Estimates, from a fitted model

Each compound, then its ML-estimated shear modulus G [gigapascals]
Ge₅Yb₃: 38.4
Ti₆MgSiC₄ (space group #194): 128
Fe₃Ir: 79
Zr₁.₅₄Ni₂Sn₁.₄₆: 69
Fe₀.₇₆Tc₀.₀₄Co₆.₃₂W₀.₈₈: 100
Ba₀.₉₂Ni₄Sb₇.₆₉Sn₄.₃₁: 43.3
Cs₂Hg₄Se₅: 10.7
Zn₀.₇₄Fe₀.₁₈Mg₀.₀₈Al₁.₇Nd₀.₃O₄: 89